Rough figures, taken from calculations and perturbed at random.

Note that the approximate PBE0 (+2/+1) level relative to the valence band maximum for a complex of a substitutional Mg impurity at the Hf site and a substitutional W impurity at the Hf site (Mg_Hf–W_Hf) in ordered Hf0.5Zr0.5O2 (Pc, long-range-ordered alloy) (remark: the host may rearrange around Mg_Hf–W_Hf(+2)) is 2.2 eV.
Next is orthorhombic InBr(010) grown on tetragonal SrTiN2(001), where approximate r²SCAN+rVV10 puts the ideal work of separation (W_sep) at about 0.7 J m-2.
In the approximate r²SCAN+rVV10 with HSE06 band edges description of a W(110) (Im-3m) contact on hexagonal WS2(0001) (remark: this method failed a lab check: a barrier's change between two metals on one substrate), the hole barrier height is about 1.12 eV.
If you need the metastable (-1/-2) level's depth below the conduction band minimum for a complex of a substitutional Mg impurity at the Ti site and a Sr-site vacancy (Mg_Ti–V_Sr) in antiferrodistortive SrTiO3 (remark: sensitive to the host's soft mode; the perfect host can distort, which the reference lacks), approximate HSE06 hybrid DFT gives about 2.39 eV.
Our approximate r²SCAN+rVV10 estimate of the ideal work of separation (W_sep) for tetragonal TeO2(110) grown on trigonal CaI2(0001) is about 0.32 J m-2.
The table lists the approximate r²SCAN+rVV10 ideal work of separation (W_sep) for cubic BAs(110) grown on rhombohedral GaF3(01-12) as 1.23 J m-2.
The approximate r2SCAN meta-GGA number for the upper bound on the 3D migration barrier of interstitial Be (Be_i) diffusion in orthorhombic YF3 (Pnma, q = +2) is about 1.17 eV.
If approximate HSE06 hybrid DFT is used for AlAs on (001) GaAs with Sb substitution for As at the interface (areal density 1.56 × 10¹⁴ cm⁻²), the resulting interface segregation energy with respect to a bulk-like site in AlAs is about -0.24 eV.
Result for SnS/PbFI bilayer (remark: this method failed a lab check: barrier for holes), approximate r²SCAN+rVV10 with HSE06 band edges level, valence-band offset (PbFI minus SnS): -1.87 eV.
In the case of a complex of a substitutional S impurity at the O site and an O-site vacancy (S_O–V_O) in monoclinic HfO2 (P21/c) (remark: a level of S_O–v_O may be missing), the metastable (+4/+3) level relative to the valence band maximum from approximate HSE06 hybrid DFT is about 2.26 eV.
With approximate HSE06 hybrid DFT, the (+2/+1) level's depth below the conduction band minimum for a complex of a substitutional Al impurity at the Hf site and a substitutional Ta impurity at the Hf site (Al_Hf–Ta_Hf) in ordered Hf0.5Zr0.5O2 (Pc, long-range-ordered alloy) (remark: the host may rearrange around Al_Hf–Ta_Hf(+2)) is 5.50 eV.
System: F as an interstitial at the interface of GaP on Si(001) (1.69×10¹⁴ per cm²); functional: approximate r2SCAN meta-GGA; segregation energy relative to bulk silicon: about -0.41 eV.
For the valence-band offset (KNbO3 minus CaZrO3) of the KNbO3–CaZrO3 heterointerface, strained to KTaO3 (001), approximate dielectric-dependent hybrid + SOC yields about 0.59 eV.
Evaluating the electron barrier height for Co on BP(001) (remark: this method failed a lab check: a barrier's change between two contacts on one III–V crystal; this method failed a lab check: a barrier's change between two nitrides or other such compounds on Si or Ge) with approximate r²SCAN with HSE06 band edges gives about 0.90 eV.
Approximate HSE06 + SOC puts the conduction-band offset (In0.5625Ga0.4375As minus In0.1875Al0.75Ga0.0625Sb) for the In0.1875Al0.75Ga0.0625Sb–In0.5625Ga0.4375As heterointerface, strained to In0.875Al0.125As (001) at -1.2 eV.
The pair binding energy for (La_Hf–La_Zr)[+2] formed from La_Hf[+1] + La_Zr[+1] (energy cost of separating the pair) that approximate PBE0 assigns to a complex of a substitutional La impurity at the Hf site and a substitutional La impurity at the Zr site (La_Hf–La_Zr) in ordered Hf0.5Zr0.5O2 (Pc, long-range-ordered alloy) (remark: the host may rearrange around La_Hf–La_Zr(+2); the host may rearrange around La_Hf(+1); the host may rearrange around La_Zr(+1)) is 0.6 eV.
